Estimated by a model fitted to DFT

{"compound": "wurtzite BeO", "space_group": "P63mc", "system": "interstitial K next to interstitial N", "method": "ML-predicted DFT-HSE06", "binding energy of the complex (> 0 is attractive) for K_i^+1 + N_i^-1 → (K_i-N_i)^0 [eV]": 1.39}
{"compound": "A-type lanthanum sesquioxide", "system": "phosphorus-for-lanthanum substitution adjacent to a rhenium-for-lanthanum substitution", "method": "ML-DFT-HSE06", "binding energy of the complex (> 0 is attractive) for P_La^+2 + Re_La^+4 → (P_La-Re_La)^+6 [eV]": 0.1}
{"compound": "C (carbon)", "space_group": "Fd-3m", "system": "germanium at a substitutional site adjacent to a lattice vacancy", "method": "ML-estimated DFT-HSE06", "remark": "shallow levels aren't counted", "double acceptor level (-2/-1) above Ev [eV]": 3.04}
{"compound": "wurtzite aluminium nitride", "space_group": "P6_3mc", "system": "beryllium-for-aluminum substitution adjacent to carbon in an interstitial position", "method": "ML-predicted DFT-HSE06", "binding energy of the complex (> 0 is attractive) for Be_Al^-1 + C_i^+2 → (Be_Al-C_i)^+1 [eV]": 3.03}
{"compound": "diamond-cubic Ge", "space_group": "Fd-3m", "system": "Bi on Ge's site next to Ru on Ge's site", "method": "ML-predicted DFT-HSE06", "binding energy of the complex (> 0 is attractive) for neutral pair from neutral constituents [eV]": 0.55}
{"compound": "tetragonal rutile tin(IV) oxide", "system": "cadmium-for-tin substitution adjacent to potassium in an interstitial position", "method": "ML-estimated DFT-HSE06", "remark": "shallow levels aren't counted", "donor level (0/+1) above Ev [eV]": 0.53}
{"compound": "YOF", "space_group": "R-3m", "system": "Br migration by the interstitial mechanism, rhombohedral, charge +1", "method": "surrogate DFT-r2SCAN", "migration barrier [eV]": 1.23}
{"compound": "tungstenite (tungsten(IV) sulfide)", "space_group": "P6_3/mmc", "system": "titanium-for-tungsten substitution adjacent to the tungsten self-interstitial", "method": "estimated DFT-HSE06", "binding energy of the complex (> 0 is attractive) for neutral pair from neutral constituents [eV]": 3.76}
{"compound": "4H-carborundum", "space_group": "P6_3mc", "system": "indium-for-silicon substitution adjacent to a nitrogen-for-carbon substitution", "method": "ML-predicted DFT-HSE06", "binding energy of the complex (> 0 is attractive) for In_Si^-1 + N_C^+1 → (In_Si-N_C)^0 [eV]": 1.14}
{"compound": "bixbyite diindium trioxide", "space_group": "Ia-3", "system": "vacancy on the indium sublattice adjacent to the oxygen self-interstitial", "method": "ML-DFT-HSE06", "binding energy of the complex (> 0 is attractive) for Fermi energy at mid-gap [eV]": 1.73}
{"compound": "corundum (aluminum(III) oxide)", "system": "hydrogen in an interstitial position adjacent to lithium in an interstitial position", "method": "ML-predicted DFT-HSE06", "binding energy of the complex (> 0 is attractive) for H_i^-1 + Li_i^+1 → (H_i-Li_i)^0 [eV]": 1.07}
{"compound": "β-gallium sesquioxide", "space_group": "C2/m", "system": "sodium in an interstitial position adjacent to the oxygen self-interstitial", "method": "ML-estimated DFT-HSE06", "remark": "shallow levels aren't counted", "double donor level (+1/+2) below Ec [eV]": 3.19}
{"compound": "quartz (silicon(IV) oxide)", "space_group": "P3_221", "system": "niobium-for-silicon substitution adjacent to a niobium-for-silicon substitution", "method": "ML-predicted DFT-HSE06", "remark": "shallow levels aren't counted", "donor level (0/+1) above Ev [eV]": 4.19}
{"compound": "c-boron nitride", "system": "arsenic-for-nitrogen substitution adjacent to a niobium-for-boron substitution", "method": "surrogate DFT-HSE06", "binding energy of the complex (> 0 is attractive) for As_N^0 + Nb_B^-2 → (As_N-Nb_B)^-2 [eV]": 1.18}
{"compound": "HfSiO4 (hafnium(IV) silicate)", "space_group": "I4_1/amd", "system": "yttrium-for-hafnium substitution adjacent to a vacancy on the oxygen sublattice", "method": "ML-DFT-HSE06", "binding energy of the complex (> 0 is attractive) for neutral pair from neutral constituents [eV]": 3.41}
{"compound": "alpha-quartz GeO2", "space_group": "P3121", "system": "Sn on Ge's site next to interstitial N", "method": "ML-predicted DFT-HSE06", "remark": "shallow levels aren't counted", "double donor level (+1/+2) above Ev [eV]": 1.51}
{"compound": "InGaZnO4 (indium gallium zinc oxide)", "space_group": "P2/m", "system": "cadmium-for-zinc substitution adjacent to a magnesium-for-zinc substitution, ordered mixed crystal", "method": "ML-DFT-HSE06", "binding energy of the complex (> 0 is attractive) for Fermi energy at the valence band edge [eV]": 0.04}
{"compound": "rutile (titanium(IV) oxide)", "system": "iron-for-titanium substitution adjacent to a magnesium-for-titanium substitution", "method": "ML-DFT-HSE06", "remark": "shallow levels aren't counted", "transition level (-4/-3) above Ev [eV]": 3.25}
{"compound": "monoclinic zirconium(IV) oxide", "space_group": "P2_1/c", "system": "lanthanum-for-zirconium substitution adjacent to a selenium-for-oxygen substitution", "method": "estimated DFT-HSE06", "binding energy of the complex (> 0 is attractive) for La_Zr^+1 + Se_O^+4 → (La_Zr-Se_O)^+5 [eV]": 1.3}
{"compound": "zinc-blende boron monoarsenide", "system": "aluminum-for-boron substitution adjacent to antisite arsenic on the boron sublattice", "method": "ML-predicted DFT-HSE06", "binding energy of the complex (> 0 is attractive) for Fermi energy at the valence band edge [eV]": 0.03}
{"compound": "2H-moly disulfide", "system": "germanium-for-molybdenum substitution adjacent to cobalt in an interstitial position", "method": "estimated DFT-HSE06", "binding energy of the complex (> 0 is attractive) for Ge_Mo^-1 + Co_i^+1 → (Ge_Mo-Co_i)^0 [eV]": 0.66}
{"compound": "HfO2", "space_group": "Pca21", "system": "vacancy of Hf next to interstitial O", "method": "surrogate DFT-HSE06", "remark": "shallow levels aren't counted", "transition level (0/+2) above Ev [eV]": 1.09}
{"compound": "wurtzite GaN", "space_group": "P63mc", "system": "B on Ga's site next to Sr on Ga's site", "method": "ML-DFT-HSE06", "binding energy of the complex (> 0 is attractive) for B_Ga^0 + Sr_Ga^-1 → (B_Ga-Sr_Ga)^-1 [eV]": 0.61}
{"compound": "zinc-blende ZnSe", "space_group": "F-43m", "system": "Mg on Zn's site next to interstitial Fe", "method": "estimated DFT-HSE06", "binding energy of the complex (> 0 is attractive) for Mg_Zn^0 + Fe_i^+1 → (Mg_Zn-Fe_i)^+1 [eV]": 0.14}